Neural-network predictions for materials that may not exist (not calculations):

- glassy As$_{15}$Ge$_8$S$_{49}$Sb$_{28}$: ML-r²SCAN with HSE06's shift (remark: a learned potential made the glass; this method failed a lab check) estimated E$_{Tauc}$ 1.36 eV